Surrogate-model predictions

Compound; Method; Remark; Work of separation [J/m²]
WSi2(001) with a ZrS(001) overlayer; ML-predicted r²SCAN+rVV10; -; 1.6
Y2GeO5(20-1) with a ZrRu(110) overlayer; ML-predicted r²SCAN+rVV10; this method failed a lab check: work of separation; 2.3
InGaSb2(100) [zincblende (110)] with a Ti3SiC2(10-12) overlayer; ML-predicted r²SCAN+rVV10; this method failed a lab check: work of separation; 1.5
RbHoS2(10-14) with a Co2MnGa(110) overlayer; ML-predicted r²SCAN+rVV10; this method failed a lab check: work of separation; 1.2